Provenance: each value below was estimated by a machine-learned model emulating the named method, and none was calculated or measured. Some random noise has been added.

Surrogate HSE06 hybrid DFT predicts the total cluster binding energy for a complex of one vacancy and one Ga and three In on adjoining lattice sites in germanium (remark: all defects neutral) to be 3.8 eV.
Our surrogate HSE06 hybrid DFT estimate of the Eb for neutral pair from neutral constituents (energy released on pairing) for the (Li_Ge–Ag_i) defect complex in α-quartz GeO2 (No. 152) is 5.7 eV.
With the surrogate HSE06 hybrid DFT functional, the binding energy Eb (positive means attraction) for neutral pair from neutral constituents for F on O's site next to Se on O's site in HfO2 (Pca21) works out to -0.2 eV.
In the surrogate r2SCAN+rVV10 description of the CuAu(101)-on-tantalum disilicide (11-21) (C40 structure) interface carrying S at 0.72 monolayer coverage (remark: this method has passed no lab check, and failed one on pairs that react), the film-substrate work of separation (including relaxation, with the impurity remaining on the surface where it is more stable) is 0.7 J m-2.
For a system consisting of interstitial Na attached to a vacancy decorated with two Sb on adjacent substitutional sites in α-germanium, the surrogate HSE06 hybrid DFT trapping energy (energy released when the neutral cluster binds one more neutral interstitial) is about 1.2 eV.
The table lists the surrogate HSE06 hybrid DFT binding energy (neutral defects, positive = bound) for La on Al's site next to Sb on O's site in theta-Al2O3 (C2/m) as about -0.9 eV.
For substitutional As at the silicon(111) face beneath a layer of niobium-germanium (remark: an idealized interface), the surrogate r2SCAN meta-GGA segregation energy (minimum dopant energy over interface sites minus its energy within the semiconductor) is about -1.2 eV.
Within surrogate r2SCAN meta-GGA, the segregation energy (final minus initial energy as the dopant leaves the semiconductor interior for the best interface site) for a single Ta interstitial at the interface between C$_{49}$-TiSi$_2$ (C49) and SiGe(110) (remark: an idealized interface) comes to -2.3 eV.
This section concerns the barium-nitrogen pair (Ba_Ge–N_i) in diamond-cubic germanium, whose binding energy (positive if they attract) (between neutral defects) in surrogate HSE06 hybrid DFT is 2.1 eV.
This section concerns an interface holding a sheet density of 6.7e14 H atoms per cm² between cobalt(0001) and lanthanum oxyorthosilicate (100) (X1 oxyorthosilicate structure) (remark: this method failed a lab check: a work of adhesion's change between two substrates), whose separation energy per unit area (after relaxation, impurity kept on the side that minimizes the energy) in surrogate r2SCAN+rVV10 is 0.7 J m-2.
Question: For the gold(001)/tantalum monoboride (101) (CrB structure) interface with 2.5 atoms/nm² of C (remark: not checked against measurements), what is the relaxed film-substrate work of separation in surrogate r2SCAN meta-GGA? Answer: about 2.1 J m-2.
The surrogate r2SCAN meta-GGA number for the relaxed work of separation of the osmium(0001)/ruthenium monosilicide (110) (caesium chloride structure) junction incorporating a sheet density of 2.4e14 F atoms per cm² (remark: not checked against measurements) is 2.1 J m-2.
If surrogate HSE06 hybrid DFT is used for the Sc_In-Ti_In complex in bixbyite In2O3, the resulting E_bind (neutral defects, energy released on pairing) is about 0.7 eV.
